Estimates, from a fitted model

Columns: ML-estimated bandgap [eV]; ML-estimated melting point [K]; ML-estimated thermal conductivity [W/(m K)]; ML-estimated volume per atom [Å³/atom]
In0.26Ga0.74NO0.05 is 2.46 1900 23.9 12.3
SiBiS3 is 1.33 1000 1.14 24
KTeCl7 is 2.47 450 0.93 29
Fe5O5Cl (P2_1/m) is 1.26 1500 3.70 12.1
Ga0.2In6.8Te10 (R32) is 0.99 930 0.78 35
Bi2Te2SeS10 is 1.36 700 0.69 25
CsAg2SeS6 is 2.26 720 0.463 26
NaZn2BCl2O3 is 6.17 1000 2.56 18.7
LiCu3GeS4 is 2.23 1200 1.77 18.0
K0.4Cs0.6AuS5 is 2.16 710 0.85 26
W0.78Nb0.22O3 is 3.08 1400 2.88 14.4
K0.6Tl0.4LaTe2 is 1.80 1400 0.89 38
MgNi2Se4 is 0.41 1100 2.71 18.8
Rb4P0.75Pt2.25Pd3S12 is 1.47 950 1.42 25
P2Pd0.7Pt0.3 (P2_1/c) is 0.41 1500 15.3 15.8
ZnB2O4 (P4/ncc) is 6.42 1600 12.5 8.7